Machine-learning estimates, not calculations

- orthorhombic Ru$_5$Si$_3$(010) with a hexagonal Ti$_3$SiC$_2$(0001) overlayer: estimated r2SCAN+rVV10 interfacial work of separation 5.16 J/m2
- Fd-3m SrPd2(100) on P213 CoSi(100): estimated r2SCAN+rVV10 interfacial work of separation 2.55 J/m2
- P63/mmc Hf2S(10-12) on Pmmn Cu3Ge(001): estimated r2SCAN+rVV10 interfacial work of separation 3.12 J/m2
- tetragonal Nb$_5$Se$_4$(110) with an orthorhombic Ti$_2$Se(100) overlayer: estimated r2SCAN+rVV10 interfacial work of separation 2.26 J/m2
- cubic Co$_2$MnSi(111) with a tetragonal TiAl$_3$(112) overlayer: estimated r2SCAN+rVV10 interfacial work of separation 3.96 J/m2
- cubic VFeSb(110) with a hexagonal Be(0001) overlayer: estimated r2SCAN+rVV10 (remark: this method failed a lab check: work of separation) interfacial work of separation 3.03 J/m2
- orthorhombic Ge$_2$ON$_2$(100) with a hexagonal TaGe$_2$(0001) overlayer: estimated r2SCAN+rVV10 (remark: this method failed a lab check: work of separation) interfacial work of separation 2.8 J/m2
- orthorhombic NiSi(001) with a cubic Al(110) overlayer: estimated r2SCAN+rVV10 interfacial work of separation 2.44 J/m2
- orthorhombic WTe$_2$(001) with a cubic Ag(110) overlayer: estimated r2SCAN+rVV10 interfacial work of separation 0.87 J/m2
- tetragonal Pt$_3$Ge(101) with a rhombohedral Sb(0001) overlayer: estimated r2SCAN+rVV10 interfacial work of separation 1.39 J/m2
- cubic Xe(111) with a cubic Rh(110) overlayer: estimated r2SCAN+rVV10 (remark: this method failed a lab check: work of separation) interfacial work of separation 0.36 J/m2
- orthorhombic CaBr$_2$(100) with a rhombohedral MoB$_2$(10$\bar{1}$1) overlayer: estimated r2SCAN+rVV10 (remark: this method failed a lab check: work of separation) interfacial work of separation 1.1 J/m2
- film of Fe(110) on CaMoO$_4$(112) (scheelite type): estimated r2SCAN+rVV10 (remark: this method failed a lab check: a work of adhesion's change between two substrates) interfacial work of separation 1.06 J/m2
- Pm-3m HoRh(100) on C2/m In2Ge2O7(010): estimated r2SCAN+rVV10 (remark: this method failed a lab check: work of separation) interfacial work of separation 3.41 J/m2
- cubic ErSb(100) with a tetragonal TaTe$_4$(100) overlayer: estimated r2SCAN+rVV10 interfacial work of separation 0.56 J/m2
- hexagonal K$_3$P(10$\bar{1}$0) with a hexagonal Pd$_2$Ge(11$\bar{2}$1) overlayer: estimated r2SCAN+rVV10 (remark: this method failed a lab check: work of separation) interfacial work of separation 0.95 J/m2
- F-43m CdTe(110) on F-43m ZnS(110): estimated r2SCAN+rVV10 interfacial work of separation 0.26 J/m2
- cubic Rb$_2$Te(110) with a cubic LaMg$_2$(100) overlayer: estimated r2SCAN+rVV10 (remark: this method failed a lab check: work of separation) interfacial work of separation 0.54 J/m2
- monoclinic As$_2$Te$_3$(100) with a hexagonal V$_2$GaC(0001) overlayer: estimated r2SCAN+rVV10 (remark: this method failed a lab check: work of separation) interfacial work of separation 2.89 J/m2
- orthorhombic BaZnF$_4$(110) with a hexagonal Co(10$\bar{1}$0) overlayer: estimated r2SCAN+rVV10 (remark: this method failed a lab check: work of separation) interfacial work of separation 0.86 J/m2
- Pm-3m ErMg(110) on Pm-3m SrZrO3(110): estimated r2SCAN+rVV10 (remark: this method failed a lab check: work of separation) interfacial work of separation 1.85 J/m2
- cubic MgRh$_2$O$_4$(110) with a tetragonal CrO$_2$(110) overlayer: estimated r2SCAN+rVV10 (remark: this method failed a lab check: work of separation) interfacial work of separation 2.45 J/m2
- cubic LaMg(110) with an orthorhombic TiB(001) overlayer: estimated r2SCAN+rVV10 interfacial work of separation 2.68 J/m2
- orthorhombic ZrSi$_2$(021) with a hexagonal Zr$_5$Ge$_3$(10$\bar{1}$0) overlayer: estimated r2SCAN+rVV10 interfacial work of separation 3.13 J/m2